# Machine-learning estimates for known or invented materials

ML-r2SCAN gives Sr2Ni4AlOs4 (C2/m) a resistivity ρ at 300 K of 78 micro-ohm cm. ML-PBEsol gives Fe2PtGe (I-4m2) a resistivity ρ at 300 K of 18.2 micro-ohm cm. ML-r2SCAN gives DyMn₂InNi₂Ge₂ (P1̄) a resistivity ρ at 300 K of 77 micro-ohm cm. ML-r2SCAN predicts that CsHgSn (P4/nmm) has a resistivity ρ at 300 K of 75 micro-ohm cm. ML-r2SCAN gives URhGe₂ (Immm) a resistivity ρ at 300 K of 107 micro-ohm cm. ML-PBEsol gives TiW₃B₄ (Cmcm) a resistivity ρ at 300 K of 14.0 micro-ohm cm. ML-PBEsol+SOC predicts that CaGaIn₂ (Cmcm) has a resistivity ρ at 300 K of 26.1 micro-ohm cm. ML-PBEsol gives LaCoPO (P4/nmm) a resistivity ρ at 300 K of 29.4 micro-ohm cm. ML-PBEsol predicts that NiAg₃ (P4/mmm) has a resistivity ρ at 300 K of 3.31 micro-ohm cm. ML-r2SCAN predicts that TbZnGeH (P4/nmm) has a resistivity ρ at 300 K of 42.1 micro-ohm cm. ML-PBEsol predicts that CsCo₉Sn₂Ge₁₅ (Cmcm) has a resistivity ρ at 300 K of 49 micro-ohm cm. ML-r2SCAN gives MgAg6Ga (P-1) a resistivity ρ at 300 K of 7.0 micro-ohm cm. ML-r2SCAN gives Ba₃DyYIn₃₃Ga₄ (Fmm2) a resistivity ρ at 300 K of 57 micro-ohm cm. ML-PBEsol gives Mn₃NiN (Fmm2) a resistivity ρ at 300 K of 110 micro-ohm cm. ML-r2SCAN predicts that Nb2Te2Se (C2/m) has a resistivity ρ at 300 K of 177 micro-ohm cm. ML-PBEsol gives Co₈Zn (I4/mmm) a resistivity ρ at 300 K of 4.37 micro-ohm cm.